Approximate values: calculated results with some random noise added.

The predicted partition energy in Al₀.₂₅Ga₀.₇₅N relative to GaN for the O-on-N substitutional defect at the interface of Al₀.₂₅Ga₀.₇₅N on (0001)-oriented GaN (2.85×10¹⁴ per cm²), using approximate HSE06, is about 0.0 eV.
Approximate r²SCAN (VASP, unrelaxed, k points: 4, spin orbit: False) predicts the change in electron Schottky barrier height for In_Si at the a-Ti₀.₅₀Si₀.₅₀/Si contact (sample 11, plane 1, site 1, neighbours: 3 Ti, 3 Si) to be -0.12 eV.
The association energy for (C_{O}–Ge_{In})⁺⁷ formed from C_{O}⁺⁶ + Ge_{In}⁺¹ (positive = bound) that approximate r²SCAN assigns to the (C_{O}–Ge_{In}) defect complex in bixbyite In₂O₃ (remark: the host may rearrange around C_O–Ge_In(+7); C_O–Ge_In(+7) may not be converged; C_O(+6) may not be converged) is about -1.33 eV.
The predicted metastable (+1/+2) thermodynamic transition level below the conduction band edge for the (Be_{In}–O_{P}) defect complex in zincblende InP, using approximate HSE06, is 0.96 eV.
Turning to the vacancy-containing Mo Σ7(123) boundary (compressed-site atom removed, cell repeated 2 times), the approximate HSE06 (Ansatz, on a learned potential's structure, coarse mesh) segregation energy per point defect amounts to about -1.62 eV.
Property: change in the band discontinuities ΔE_v and ΔE_c (In₀.₂₅Ga₀.₇₅N minus GaN); system: Zn in place of Ga or In at the interface of In0.25Ga0.75N on GaN(0001) (2.85×10¹⁴ per cm²); approximate HSE06 value: 0.13 eV.
Based on approximate r²SCAN, the metastable (+1/+2) thermodynamic transition level above the valence band edge for V_{N} in wurtzite GaN is estimated at -0.82 eV.
Evaluating the valence band offset of ZnPS₃ with respect to WS₂ for a tungsten disulfide/ZnPS₃ heterobilayer (remark: this method failed a lab check: barrier for holes) with approximate r²SCAN+rVV10 with HSE06 band edges gives about -0.42 eV.
The approximate HSE06 + spin-orbit coupling data give the conduction band offset of Zn₀.₃₇₅Cd₀.₆₂₅S₀.₀₆₂₅Se₀.₉₃₇₅ with respect to ZnTe for the junction between zinc telluride and Zn₀.₃₇₅Cd₀.₆₂₅S₀.₀₆₂₅Se₀.₉₃₇₅, coherently strained to (001)-oriented ZnTe as -1.06 eV.
In approximate HSE06, the (−1/+1) thermodynamic transition level below the conduction band edge associated with the (Al_{La}–Ge_{La}) defect complex in hexagonal La₂O₃ is 2.27 eV.
In this work, the conduction band offset of La₂SiO₅ with respect to GdTaO₄ for a monoclinic lanthanum oxyorthosilicate (100)/monoclinic gadolinium tantalate (010) heterostructure (remark: 4f levels left out) at the approximate r²SCAN+rVV10 with HSE06 band edges level is 1.1 eV.
With exchange and correlation described by approximate HSE06, the transfer energy from bulk Si to bulk Ge for Zn in place of Ge or Si at the interface of Ge on Si(110) (1.59×10¹⁴ per cm²) is about -1.1 eV.
We report the approximate HSE06 association energy for neutral pair from neutral constituents (positive = bound) for La on Al's site next to a vacancy of Al in α-Al2O3 (R-3c) (remark: La_Al–v_Al(0) can rearrange into a lower defect; the host may rearrange around La_Al–v_Al(0); La_Al–v_Al can rearrange into a lower defect; v_Al can rearrange into a lower defect) as about 2.8 eV.
